Estimates for ideal, clean interfaces

Ba2NF(0001)/Ca2AsI(0001) junction
functional: ML-estimated r2SCAN+rVV10
work of separation per unit area: 0.26 J/m^2